Estimated by a model fitted to DFT

ZnTe, Si_Te bound to a nearest-neighbour Te vacancy in the +2 charge state, zinc-blende by ML-r2SCAN => kinetic barrier to long-range diffusion 1.37 eV
silicon, Re on Si moving with a neighbouring V_Si with charge +1 by ML-estimated r2SCAN => kinetic barrier to long-range diffusion 2.17 eV
4H-SiC (space group P63mc), Ti at a Si site beside C at a Si site by ML-estimated HSE06 => binding energy of the complex formed via C_Si(0) + Ti_Si(-1) → C_Si–Ti_Si(-1) 0.26 eV
monoclinic HfO2, nearest-neighbor pair of an extra, interstitial Na atom and a Li interstitial by surrogate HSE06 => binding energy with pair and constituents neutral 0.74 eV
rhombohedral perovskite LaAlO3, Na on Al's site next to interstitial Cu by ML-HSE06 (remark: shallow levels aren't counted) => +1/0 level, VBM-referenced 0.92 eV
ZrO2 (space group P21/c), +2 state of Fe atom at an interstitial site, monoclinic by ML-HSE06 => migration enthalpy 3.23 eV
HfZrO4 (space group Pc), single Be atom replacing Zr adjacent to the P_Zr substitutional defect, an ordered alloy by ML-predicted HSE06 => binding energy (positive if they attract) (Be_Zr(-2) + P_Zr(-1) → Be_Zr–P_Zr(-3)) 0.4 eV
zinc-blende ZnS, Ga at a site normally held by S immediately neighbouring Fe on the Zn sublattice by surrogate HSE06 (remark: shallow levels aren't counted) => +1/0 thermodynamic level below the CBM 2.36 eV
hexagonal La2O3, C_La-Ga_La pair by surrogate HSE06 (remark: shallow levels aren't counted) => +4/+3 thermodynamic level (from VBM) 0.35 eV
β-Ga2O3 (space group C2/m), single Na atom replacing Ga adjacent to Ca at a site normally held by Ga by ML-estimated HSE06 (remark: shallow levels aren't counted) => transition level above valence band (0/-1) 1.2 eV
MgO (space group Fm-3m), Ni_i defect as a nearest neighbour of Cd at a site normally held by Mg by ML-HSE06 (remark: shallow levels aren't counted) => energy of the 0/-1 transition below the conduction band bottom 0.36 eV
InGaZnO4 (space group P2/m), Se-on-O substitution as a nearest neighbour of the Mg-on-Ga substitution, an ordered alloy by estimated HSE06 (remark: shallow levels aren't counted) => transition level for +1/0 relative to the VBM 1.32 eV
low quartz (SiO2), N interstitial beside C substituting for O by surrogate HSE06 => Fermi-level-dependent binding energy at mid-gap 3.53 eV
diamond, Ba_C-S_C complex by estimated HSE06 (remark: shallow levels aren't counted) => +1/0 thermodynamic level below the CBM 3.51 eV
zinc-blende BAs, one Sn atom in place of a host B atom with one S atom in place of a host As atom as its nearest neighbour by ML-HSE06 (remark: shallow levels aren't counted) => transition level below conduction band (+2/0) 0.95 eV
germanium, S substituting for Ge paired with Ti on the Ge site by ML-predicted HSE06 => charge-conserving binding energy for S_Ge(0) + Ti_Ge(0) → S_Ge–Ti_Ge(0) 0.8 eV
Y3Al5O12 (space group Ia-3d), O-site Br with an adjacent O vacancy with charge +3, garnet by ML-estimated r2SCAN => activation energy for migration 2.17 eV
zircon, ZrSiO4, In_Si substitution paired with Na on the Zr site by ML-estimated HSE06 => reaction energy gain for In_Si(-1) + Na_Zr(-3) → In_Si–Na_Zr(-4) -0.96 eV
WSe2 (space group P63/mmc), Pt on interstitial sites [+2], bulk 2H by ML-r2SCAN => diffusion barrier 1.24 eV
wurtzite GaN (space group P63mc), first-neighbour pair formed by the O_N substitutional defect and one Mn atom in an interstitial position by ML-HSE06 => association energy for O_N(+1) + Mn_i(+2) → O_N–Mn_i(+3) -1.32 eV
rock-salt TaC, Cu_C bound to a nearest-neighbour C vacancy by ML-r2SCAN => migration barrier 3.89 eV
wurtzite BeO, Ge interstitial carrying total charge +4 by ML-estimated r2SCAN => migration barrier 2.7 eV
zinc-blende CdTe, W in interstitial configuration in charge state +3 by ML-estimated r2SCAN => diffusion barrier 1.18 eV
wurtzite AlN, Li_Al substitution next to an aluminum vacancy by ML-estimated HSE06 (remark: shallow levels aren't counted) => transition level above valence band (+1/0) 1.09 eV
bixbyite In2O3 (space group Ia-3), 1NN complex of K substituting for In with substitutional Si on the In site by surrogate HSE06 => binding energy (Fermi level at the host's own trapped hole's level) 0.89 eV
bixbyite Sc2O3, interstitial H atom with Cl occupying one O site as its nearest neighbour by ML-predicted HSE06 (remark: shallow levels aren't counted) => energy of the +2/0 transition above the valence band top 3.55 eV
CaF2 (space group Fm-3m), N migration by the vacancy mechanism, fluorite-type, on F's site, paired with a vacancy of F, charge -1 by ML-HSE06 => migration barrier 1.45 eV
BN (space group F-43m), Y on the B site beside S at a N site by estimated HSE06 => binding energy (positive if they attract) (S_N(+1) + Y_B(0) + e⁻ → S_N–Y_B(0)) 0.12 eV
wurtzite ZnO, 1NN complex of one F atom in place of a host O atom with P substituting for O by ML-predicted HSE06 => binding energy when E_F lies at the conduction band's bottom 0.58 eV
HfSiO4 (space group I41/amd), Ge on Si's site next to Hf on Si's site by ML-predicted HSE06 => defect-pair binding energy for Ge_Si(+1) + Hf_Si(+1) → Ge_Si–Hf_Si(+2) -0.01 eV
cuprite Cu2O, complex of the Cl_O substitutional defect and an interstitial Ni atom at nearest-neighbour separation by ML-predicted HSE06 => complex binding energy for total charge -1 0.24 eV
rutile SnO2, nearest-neighbour pair of Ta on the Sn sublattice and C at a site normally held by O by ML-HSE06 => fixed-charge binding energy (q = +3) -0.71 eV